Surrogate-model predictions

Compound; Theory; Remark; W_sep [J m⁻²]
Co2Al9(011) deposited on Al(100); ML-r²SCAN+rVV10; -; 2.29
Sc2S3(001) deposited on ferroelectric orthorhombic HfO2(110); ML-r²SCAN+rVV10; -; 1.84
P4/mmm CoPt(100) on R3m RbIO3(11-20); ML-r²SCAN+rVV10; this method failed a lab check: work of separation; 2.22
K(110) deposited on NaI(110); ML-r²SCAN+rVV10; this method failed a lab check: work of separation; 0.3
hexagonal NbN(10-10) deposited on Ge(100); ML-r²SCAN+rVV10; this method failed a lab check: work of separation; 1.58
Fm-3m Ni(100) on Pm-3n W(100); ML-r²SCAN+rVV10; -; 5.74
MgB2(10-11) deposited on Ta(110); ML-r²SCAN+rVV10; -; 3.97
Ir(110) deposited on AlF3(10-14); ML-r²SCAN+rVV10; this method failed a lab check: work of separation; 0.75
PrMg(111) deposited on Al(111); ML-r²SCAN+rVV10; -; 2.21
RbCaF3(100) deposited on ZnTe(110); ML-r²SCAN+rVV10; -; 0.35
Ti2O3(0001) deposited on CeO2(111); ML-r²SCAN+rVV10; this method failed a lab check: work of separation; 2.46
AlO2H(100) deposited on NaCl(100); ML-r²SCAN+rVV10; -; 0.34
Ag(100) deposited on NbSe2(0001); ML-r²SCAN+rVV10; -; 1.25
PtGe(001) deposited on NbFeSb(100); ML-r²SCAN+rVV10; this method failed a lab check: work of separation; 2.61
Gd2BiO2(001) deposited on BaTiF6(11-20); ML-r²SCAN+rVV10; this method failed a lab check: work of separation; 2.07
CrB(111) deposited on ZrH2(101); ML-r²SCAN+rVV10; -; 2.86